compound & method & remark & work of separation [J/m²] \\
\hline
Pnma Co2Si(001) on P4/nmm LiOH(001) & ML-r²SCAN+rVV10 & this method failed a lab check & 0.39 \\
Co2Si (001) on a SiC2N4 (100) substrate & ML-r²SCAN+rVV10 & this method failed a lab check & 1.41 \\
trigonal GeO2 (10-10) on a PbZrO3 (100) substrate & ML-r²SCAN+rVV10 & this method failed a lab check & 1.37 \\
AlN (11-20) on a BaCO3 (001) substrate & ML-r²SCAN+rVV10 & this method failed a lab check & 1.02 \\